Machine-learned estimates follow: all values approximate what the named method would give, and none is a calculation or measurement. Some random noise has been added.

Estimated best-site segregation energy for a single C atom replacing Si at the interface between Ti2Pd and Si(110) (remark: an idealized interface) (ML-estimated r2SCAN): about -1.72 eV.
The ML-estimated r2SCAN prediction for the segregation energy per dopant atom of the YC2 (relaxed from COD 1532420)/Si(110) heterointerface hosting one N atom in place of a host Si atom (remark: an idealized interface) is about -2.50 eV.
The short answer is that the ML-estimated r2SCAN best-site segregation energy for the S_i defect at the interface of Ge(110) with an overlayer of TaGe2 (remark: an idealized interface) is -2.07 eV.
We report the ML-estimated r2SCAN dopant segregation energy for Te occupying one Ge site at the interface of Ge(110) with an overlayer of Ta (bcc) (remark: an idealized interface) as -3.0 eV.
Our ML-estimated r2SCAN estimate of the best-site segregation energy (interface minus semiconductor interior) for Be on a host lattice site at the buried interface of LaH2 (relaxed from COD 1538926)-covered Si(111) (remark: an idealized interface) is -0.40 eV.
The energy of segregation (dopant at the optimal interface site minus dopant in the semiconductor) obtained with ML-estimated r2SCAN for a substitutional Sn atom placed at the amorphous Al0.6Hf0.4O1.7-on-SiGe(001) interface (remark: an idealized interface; a learned potential made the glass) is -0.12 eV.
The ML-estimated r2SCAN functional places the solute segregation energy (energy with the dopant at its preferred interface site less that with it in the semiconductor) for amorphous Sc0.6La0.4O1.5 on Si(001) with interstitial O at the interface (remark: an idealized interface; a learned potential made the glass) at -1.3 eV.
The ML-estimated r2SCAN value of the segregation energy (energy change on moving the dopant from inside the semiconductor to its most stable interface site) for the Co interstitial in the interfacial region of Tl/SiGe(110) (remark: an idealized interface) is -1.1 eV.
The entry for an extra W atom between lattice sites where NiSi meets Ge(111) (remark: an idealized interface) records the ML-estimated r2SCAN interfacial segregation energy as -2.54 eV.
For an interface between Hf and Ge(110) containing In occupying one Ge site (remark: an idealized interface), the ML-estimated r2SCAN segregation energy per atom (most stable interface position minus a position inside the semiconductor) is -1.2 eV.
Question: For substitutional Bi on the Si site placed at the WSi2 (MoSi2 type)-on-SiGe(110) interface (remark: an idealized interface), what is the interfacial dopant segregation energy in ML-estimated r2SCAN? Answer: -1.3 eV.
When the Y3Si5 (AlB2 type with ordered vacancies)/Ge(110) interface with N occupying one Ge site (remark: an idealized interface) is treated with ML-estimated r2SCAN, the energy of segregation (dopant at the optimal interface site minus dopant in the semiconductor) is -4.4 eV.
Estimated segregation energy (dopant energy at the best interface site minus that inside the semiconductor) for an interface between V2Ga5 and SiGe(001) containing N occupying one Si site (remark: an idealized interface) (ML-estimated r2SCAN): -1.8 eV.
